Estimates, from a fitted model

For each compound: ML-estimated fundamental band gap [eV]; ML-estimated Hill shear modulus [GPa]; ML-estimated bulk modulus K [GPa]; ML-estimated enthalpy of formation ΔH_f [eV/at.]
K0.2Cs1.8HfBr6 (potassium cesium hafnium bromide), 4.10 7.2 12.9 -1.97
Mg0.29Mn0.71SiN2, 3.73 94 186 -1.13
LiPS2, 2.25 15.5 24.8 -0.77
Cs2Pd0.25Pt0.75I6, 1.15 6.1 13.3 -0.91
Ni0.62In0.38O (nickel indium oxide), 1.72 61 159 -1.37
Hg4As2Br3, 1.63 11.2 26.8 -0.37
ZnAgAsO3, 2.82 20.6 55 -1.22
HfBa2Te2Se2 [No. 139], 0.87 22.6 46.7 -1.81